# Values estimated by a neural network for materials that may not exist

At the ML-r2SCAN+rVV10 level, C18H15Cl3O2 (P-1) shows a hole effective mass of 10.3 m_e.

According to ML-r²SCAN, BiNbO4 (Cmcm) has a hole effective mass of 1.34 m_e.

According to ML-r2SCAN+U, triclinic F₅MoNS (P1) has a hole effective mass of 13.8 m_e.

At the ML-r²SCAN level, trigonal BiMoO₆Pr (P3̄1c) shows a hole effective mass of 0.74 m_e.

According to ML-r²SCAN, monoclinic Ga₃O₆Zr (P2₁/c) has a hole effective mass of 4.1 m_e.

At the ML-r2SCAN+rVV10 level, rhombohedral As₂Cs₂Li₂Zn (R3̄m) shows a hole effective mass of 0.93 m_e.

According to ML-r2SCAN+rVV10, orthorhombic P₂RbS₆Sc (Fdd2) has a hole effective mass of 4.5 m_e.

At the ML-r2SCAN+rVV10 level, PbCdTeO6 (P312) shows a hole effective mass of 3.7 m_e.

At the ML-r2SCAN+U+rVV10 level, monoclinic C₄H₁₂N₂O₆V₂ (P2₁/c) shows a hole effective mass of 8.7 m_e.

According to ML-r²SCAN, monoclinic O₁₁PtS₃ (Cm) has a hole effective mass of 13.1 m_e.

At the ML-r²SCAN level, CsC2N7O6 (P-1) shows a hole effective mass of 21.9 m_e.

According to ML-r2SCAN+rVV10, triclinic ZnC₂O₂N₂H₆I₂ (P1̄) has a hole effective mass of 2.39 m_e.

According to ML-r²SCAN, trigonal K₂O₈P₂Zr (P3̄) has a hole effective mass of 13.9 m_e.

According to ML-r2SCAN+rVV10, triclinic ordered Mg₈ZnH₆N₄ (P1̄) has a hole effective mass of 3.06 m_e.

At the ML-r2SCAN+rVV10 level, monoclinic AlRbS₂ (C2/c) shows a hole effective mass of 2.15 m_e.

At the ML-r2SCAN+U level, CsTi6Fe2P3O21 (C2/c) shows a hole effective mass of 31.1 m_e.

At the ML-r²SCAN level, ZnSc2TiO6 (R3) shows a hole effective mass of 3.4 m_e.

According to ML-r2SCAN+rVV10, cubic RhTeTm (F4̄3m) has a hole effective mass of 0.236 m_e.

According to ML-r²SCAN, cubic Au₂Ca₅O₈ (P4₃32) has a hole effective mass of 3.11 m_e.

At the ML-r2SCAN+rVV10, without spin-orbit coupling, averaged at 300 K, over all directions level, orthorhombic Br₂CsTeY (Pnma) shows a ⟨mh*⟩ of 0.89 m_e.

According to ML-r2SCAN+rVV10, monoclinic AcCeRb₂Se₄ (P2₁/m) has a hole effective mass of 34 m_e.

At the ML-r2SCAN+U level, BaSc2TiF8 (P2/m) shows a hole effective mass of 11.8 m_e.

According to ML-r²SCAN, triclinic N₈Nb₂Sb₂SrY₂ (P1̄) has a hole effective mass of 1.11 m_e.

According to ML-r²SCAN, rhombohedral BaCo₃Ni₂O₁₂W₂ (R3m) has a hole effective mass of 10.5 m_e.

According to ML-r2SCAN+U, tetragonal MnNb₂O₂₁Sb₆ (P4̄) has a hole effective mass of 20.2 m_e.

According to ML-r2SCAN+rVV10, Y2NiSnSe6 (Pbcn) has a hole effective mass of 1.01 m_e.

At the ML-r2SCAN+U+rVV10 level, monoclinic Al₂Cl₈Mn (C2/m) shows a hole effective mass of 12.2 m_e.

At the ML-r2SCAN+U level, tetragonal CoFeK₂O₄ (I4̄) shows a hole effective mass of 5.2 m_e.

At the ML-r²SCAN level, cubic H₂₄Lu₇Y (F4̄3m) shows a hole effective mass of 0.49 m_e.

At the ML-r2SCAN+rVV10 level, hexagonal Ba₄Br₆O (P6₃mc) shows a hole effective mass of 9.2 m_e.

According to ML-r2SCAN+rVV10, rhombohedral S₂Sb₂Se (R3̄m) has a hole effective mass of 0.47 m_e.

At the ML-r2SCAN+rVV10 level, AgCrO4 (C2/m) shows a hole effective mass of 3.23 m_e.